Approximate values: calculated results with some random noise added.

For Cl hopping between interstitial positions in aluminum nitride (q = -1) (remark: r2SCAN's barrier changed by +0.32 eV from the smaller supercell to the larger, so it may not be converged in the cell's size), we find the approximate r²SCAN 3D migration energy Em (upper bound) to be 2.26 eV.
Result for a Mg–Si defect pair (MgAl–SiAl) in rhombohedral perovskite lanthanum aluminate, approximate r²SCAN level, lowest energy found at a separation of 5.37 Å relative to the nearest-neighbor pair (charge state 0): about 0.2 eV.
Property: Gibbs energy of GB segregation; system: Cr in W at 500 K; approximate r²SCAN value: about -0.7 eV.
The approximate HSE06 value of the peak energy of the highest guest-atom jump for the Al–vacancy pair moving on the Ti sublattice in rutile titanium dioxide (P4_2/mnm, q = -5) (remark: The guest and the vacancy have formal charges of one sign, so they may repel, and be kept together only by the definition) is 1.40 eV.
Evaluating the Eb for As_Si (q = -1) + B_Si (q = -1) ⇌ (As_Si-B_Si) (q = -2) (positive means attraction) for As on Si's site next to B on Si's site in alpha-quartz SiO2 (P3221) (remark: the host may rearrange around As_Si–B_Si(-2)) with approximate HSE06 gives -0.31 eV.
What does approximate HSE06 with spin–orbit coupling give for the conduction band offset (Al0.75Ga0.25As relative to GaAs0.9375Sb0.0625) of GaAs0.9375Sb0.0625/Al0.75Ga0.25As on GaAs(001)? about 0.35 eV.
This section concerns Ta hopping between interstitial positions in garnet YAG (Ia-3d, q = +2, unpaired electrons: 1) (remark: By the program's test, r2SCAN's top is a crossing of two electronic states, and not a smooth saddle), whose 3D migration energy barrier Em in approximate r²SCAN is about 1.49 eV.
